Estimated by a model fitted to DFT

ML-HSE06 hybrid DFT run on ZnSe (space group F-43m), Ru migration by the interstitial mechanism, zinc-blende, charge +4 finished: migration barrier = 1.44 eV
ML-estimated HSE06 hybrid DFT run on zinc-blende boron monoarsenide, (La(B)–Fe(B)) defect complex finished: E_bind for neutral defects (positive = bound) = 0.34 eV
ML-predicted HSE06 hybrid DFT run on HfSiO4 (space group I41/amd), C on O's site next to Cd on Hf's site finished: E_bind for C(O)•••• + Cd(Hf)′′ -> (C(O)–Cd(Hf))•• (positive = bound) = 4.37 eV
ML-estimated HSE06 hybrid DFT run on wurtzite zinc(II) oxide (space group P6_3mc), (Zn(i)–F(O)) defect complex (remark: shallow levels aren't counted) finished: transition level ε(+3/+1) measured from the VBM = 2.13 eV